Crystal	Symmetry	Case	Theory	Valence band maximum below the vacuum level [eV]
hexagonal Ra₂Si₃Ge₄O₁₆	P6₃	(101̄2) facet, from the bulk band edges	ML-HSE06	8.45
Lu15YO16Se8	Cm	(010) surface, from the bulk band edges	ML-HSE06	5.08